Estimates, from a fitted model

For each compound: ML-estimated modulus of compression [GPa]; ML-estimated volume per atom [Å³/atom]; ML-estimated Young's modulus [GPa]; ML-estimated formation enthalpy [eV atom⁻¹]; ML-estimated Debye temperature [K]
CrAgTe2, 45.6 25.0 48.4 -0.32 143
Cs₄CdSe₂Cl₁₄, 14.1 30.1 18.4 -1.3 149
Cd₂Os₂N₇, 151 12.16 181 0.36 355
Pd₂SbN, 126 15.14 95 -0.14 216
Ba₃Hf (No. 221), 12.8 49.0 18.4 0.11 110
Mn₂AlC, 137 11.31 224 -0.20 589
Ni(AsF₆)₂, 20.4 12.86 32.7 -2.2 260
KNiBP₂O₁₁, 34.4 13.41 58 -1.9 411
Tl12SnHg3Br20, 17.3 32.6 18.7 -0.8 104
CaSr(GeO₃)₂, 99 13.25 133 -2.7 454
In0.5228Ge0.0162Nb3Te4, 74 24.8 90 -0.53 209
CeIn₂.₇Ge₀.₃, 64 25.7 78 -0.53 203
Mg₀.₆Mn₀.₄O, 157 10.07 218 -2.7 702
Nb0.981Sn0.6Fe1.4, 178 14.87 210 -0.17 367
Ba₃LaTa₃Te₆O₆, 51 23.9 66 -2.3 204
Ti₃Ge, 119 16.29 165 -0.48 375
Li2N2, 47.1 9.28 91 -0.33 576
ZnH₈SeO₈, 26.3 9.68 33.6 -1.1 334
FeH₂SeO₅, 45.0 10.87 64 -1.1 360
Ba₂.₄Sr₀.₆MoNbO₈.₅, 73 15.10 109 -3.0 339
K₁.₈Ag₀.₂CuCoF₇, 45.9 14.25 52 -2.4 300
Cs₃EuAg₃MoO₇, 48.4 19.76 51 -1.7 197
SmGdGa₂S₆, 69 21.5 76 -1.6 282
Yb₀.₀₃Er₀.₉₇, 44.3 30.9 68 -0.08 186
RuGe₂, 169 15.29 221 -0.27 444
TaNS, 114 15.77 158 -1.1 326
Ru₂C, 309 11.18 319 0.14 477
Sm₂CaAl₂O₇, 173 11.19 260 -3.6 604
Sc2Te2Se (F-43m), 45.4 27.2 68 -1.6 245
YbInO₃, 172 13.30 180 -2.9 410
GeAu₄C₄, 84 15.75 82 0.61 202
Ti₁.₀₁₅S₀.₁₅Te₁.₈₅, 31.2 26.0 52 -0.8 200